Cd3 Mg1 S4 (P-43m), H_{i} center / ML-HSE06 hybrid DFT (remark: further charges may be stable) / (1+/0) donor level above the valence band: 2.42 eV
Ca8 I1 Sb5 (I-4) / ML-r2SCAN+rVV10 / effective mass of a hole (m*_h): 0.50 m0
TaN (110)/ML SnS junction / ML-r2SCAN+rVV10 with HSE06 band edges (remark: this method failed a lab check) / Schottky barrier height for electrons: 1.06 eV
TmRuAl4 (Cmcm) / ML-r2SCAN meta-GGA / shear modulus μ: 57 GPa